Ta4V5BiB12N2 (space group R-3m)
functional: ML-DFT (r2SCAN)
C_abs/V of a small sphere in water (400–700 nm): 13.7 μm²/μm³

Zr4ZnAlN2 (space group P-6m2)
functional: ML-DFT (r2SCAN)
C_abs/V of a small sphere in water (400–700 nm): 15.1 μm²/μm³